Machine-learning estimates for materials that may not exist:

compound, functional, remark, work of separation [J/m²]
Fm-3m NbC(100) on I-4 Cu2ZnSnSe4(100), ML-r²SCAN+rVV10, this method failed a lab check, 0.85
GaP(110) on a SnNb2O6(100) substrate, ML-r²SCAN+rVV10, this method failed a lab check, 0.36
"Ti2AlC(0001) on a Sr3SnO(100) substrate, coincidence cell 3", ML-r²SCAN+rVV10, this method failed a lab check, 2.13
Li(100) on a cubic SrSnO3(100) substrate, ML-r²SCAN+rVV10, this method failed a lab check, 3.03
Ta2Ni(211) on a GeAsSe(001) substrate, ML-r²SCAN+rVV10, this method failed a lab check, 2.70
MoSi2(001) on a BaF2(111) substrate, ML-r²SCAN+rVV10, this method failed a lab check, 0.68
ErMg(100) on a GeAsSe(001) substrate, ML-r²SCAN+rVV10, this method failed a lab check, 3.69
HoRh(111) on an ε-GaSe(0001) substrate, ML-r²SCAN+rVV10, this method failed a lab check, 1.09
P-31c Ti6O(10-10) on F-43m TiCoSb(110), ML-r²SCAN+rVV10, this method failed a lab check, 3.32
LaZn5(10-10) on a GaAs(110) substrate, ML-r²SCAN+rVV10, this method failed a lab check, 1.67
P63/mmc Na3P(0001) on Pbam PbZrO3(001), ML-r²SCAN+rVV10, this method failed a lab check, 1.42
"HfTe3(001) on a PtAl(110) substrate, coincidence cell 2", ML-r²SCAN+rVV10, this method failed a lab check, 1.10